orthorhombic Cu11Si (Cmmm, #65) by ML-r²SCAN => plasma frequency along the direction where it is highest 7.21 eV